Neural-network predictions (not first-principles results):

| compound | symmetry | functional | rms Fermi velocity [×10⁵ m/s] |
|---|---|---|---|
| In2IrAg | P4/mmm, tetragonal | ML-DFT-r2SCAN | 8.6 |